Estimated by a model fitted to DFT

ML-predicted HSE06 predicts that the Be interstitial as a nearest neighbour of one Pd atom in place of a host Si atom in diamond cubic Si (space group Fd-3m) has a binding energy of the -1 complex of 1.1 eV.